Learned estimates of DFT results for materials that may not exist

Compound & Space group & Case & Method & Surface energy σ [J/m²] \\
\hline
Cl1 Ga1 Po1 & P1, No. 1 & (01-1) facet & ML-r2SCAN+rVV10 & 0.30 \\
Ca16ZnCdN12 & P63/mcm & (21-30) surface & ML-DFT (r2SCAN) & 0.95 \\
Au1 Ga1 Pd1 Pt1 & I-4m2, No. 119 & (101) facet & ML-DFT (r2SCAN) & 1.40 \\
Al1 In1 O6 Ru1 & P-31c, No. 163 & (2-1-12) facet & ML-DFT (r2SCAN) & 1.03 \\
La1 Si3 V1 & P6$_{3}$/mmc, No. 194 & (10-10) facet & ML-DFT (r2SCAN) & 1.38 \\
Mo3Hf & Fm-3m & (100) surface & ML-DFT (r2SCAN) & 2.86 \\
Au2 Mg1 & I4/mmm, No. 139 & (103) facet & ML-r2SCAN+rVV10 & 1.14 \\
Si2 Tc3 Y1 & Cccm, No. 66 & (010) facet & ML-DFT (r2SCAN) & 1.81 \\
Al1 Li3 Pd4 & Im-3m, No. 229 & (211) facet & ML-DFT (r2SCAN) & 1.43 \\
SiSn2Se7O18 & P-1 & (10-2) surface & ML-DFT (r2SCAN) & 0.37 \\
Er3Mg4 & I4/mmm & (110) surface & ML-DFT (r2SCAN) & 1.01 \\
HfZr2TiReOs3 & P4mm & (001) surface & ML-DFT (r2SCAN) & 2.86 \\
Ge3 Hf2 Zr1 & Pnma, No. 62 & (110) facet & ML-DFT (r2SCAN) & 1.40 \\
Ge3 O16 Ti3 Zn4 & P1, No. 1 & (101) facet & ML-DFT (r2SCAN) & 1.10 \\
La1 Mn2 Th4 & I4/mmm, No. 139 & (101) facet & ML-DFT (r2SCAN) & 1.10 \\
HfWC2 & R3m & (11-20) surface & ML-DFT (r2SCAN) & 3.28 \\